tetragonal Al<sub>4</sub>Sc<sub>3</sub>Ti (P4/mmm) / ML-r2SCAN / E<sub>coh</sub>: 4.33 eV per atom
ScTi2Sn (Cmcm) / ML-r2SCAN / E<sub>coh</sub>: 4.63 eV per atom
monoclinic LaN<sub>12</sub>Ti<sub>3</sub>V<sub>12</sub>Zr<sub>8</sub> (P2<sub>1</sub>/m) / ML-r2SCAN / E<sub>coh</sub>: 6.25 eV per atom
tetragonal BiLaSr (P4/nmm) / ML-r2SCAN / E<sub>coh</sub>: 3.60 eV per atom
monoclinic Bi<sub>2</sub>Br<sub>12</sub>K<sub>5</sub> (Pc) / ML-r2SCAN+rVV10 / E<sub>coh</sub>: 2.81 eV per atom
tetragonal AlMgPd<sub>2</sub>Sr (I-4m2) / ML-r2SCAN / E<sub>coh</sub>: 3.70 eV per atom
CCu4H4 (I4/m) / ML-r2SCAN / E<sub>coh</sub>: 3.40 eV per atom
orthorhombic AuC<sub>3</sub>Y<sub>3</sub> (Pmma) / ML-r2SCAN+rVV10 / E<sub>coh</sub>: 6.32 eV per atom
Mg3Al6Si3Sb4As8 (Pc) / ML-r2SCAN / E<sub>coh</sub>: 3.51 eV per atom
trigonal KMo<sub>2</sub>O<sub>8</sub>Sc (P-3m1) / ML-r2SCAN / E<sub>coh</sub>: 5.86 eV per atom
cubic As<sub>5</sub>Ga<sub>2</sub>Ru<sub>3</sub> (I-43m) / ML-r2SCAN+rVV10 / E<sub>coh</sub>: 4.49 eV per atom
orthorhombic AuF<sub>10</sub>H<sub>2</sub>P (Amm2) / ML-r2SCAN+rVV10 / E<sub>coh</sub>: 3.45 eV per atom